Machine-learning estimates, not calculations

Compound  Case  Functional  Remark  (+/0) level relative to the valence band maximum [eV]
silicon (Si)  Pd(Si)–Co(Si) complex  ML-predicted hybrid DFT (HSE06)  shallow levels aren't counted  0.46